## C25H28N2O12S2 [P1]
ML-r2SCAN results
α$_V$/3 at 300 K: 21.8 ppm/°C

## HgHfSe$_2$ [Cc, #9]
ML-r2SCAN+rVV10, quasi-harmonic to first order results
α$_V$/3 at 300 K (r2SCAN): 14.2 ppm/°C

## La14Zn5P7C7N3 [P2/m]
ML-r2SCAN results
α$_V$/3 at 300 K: 9.5 ppm/°C

## HfTi$_7$Co$_{16}$Si$_{16}$ [I4/mmm, #139]
ML-r2SCAN, quasi-harmonic to first order results
α$_V$/3 at 300 K (r2SCAN): 8.2 ppm/°C

## Cs$_2$NaErF$_6$ double perovskite
ML-r2SCAN, quasi-harmonic to first order results
α$_V$/3 at 300 K (r2SCAN): 27.9 ppm/°C

## Mg$_9$Sc$_6$P$_2$O$_{23}$ [P-1, #2]
ML-r2SCAN results
α$_V$/3 at 300 K: 8.0 ppm/°C

## Ti$_6$Ga$_6$N [Fd-3m, #227]
ML-r2SCAN results
α$_V$/3 at 300 K: 10.1 ppm/°C

## ZnGa2O4 [Fd-3m]
ML-r2SCAN, quasi-harmonic to first order results
α$_V$/3 at 300 K (r2SCAN): 6.6 ppm/°C

## ScBaB$_3$ [Pmmm, #47]
ML-r2SCAN, quasi-harmonic to first order results
α$_V$/3 at 300 K (r2SCAN): 10.1 ppm/°C

## NbAl$_2$Cd$_2$BrO$_8$ [P-1, #2]
ML-r2SCAN results
α$_V$/3 at 300 K: 4.7 ppm/°C

## Ca$_5$PdO$_6$ [C2/m, #12]
ML-r2SCAN results
α$_V$/3 at 300 K: 11.6 ppm/°C

## SrRuSbO$_6$ [P312, #149]
ML-r2SCAN, quasi-harmonic to first order results
α$_V$/3 at 300 K (r2SCAN): 5.5 ppm/°C